Surrogate-model predictions

{"compound": "rutile SnO₂", "system": "Fe interstitial migration, q=+3", "method": "ML-predicted HSE06 hybrid DFT", "migration barrier [eV]": 0.59}
{"compound": "4H-SiC", "system": "interstitial Na atom next to substitutional As on the Si site (Naᵢ–As_Si)", "method": "ML-predicted HSE06 hybrid DFT", "pairing energy for neutral defects (positive if bound) [eV]": 0.35}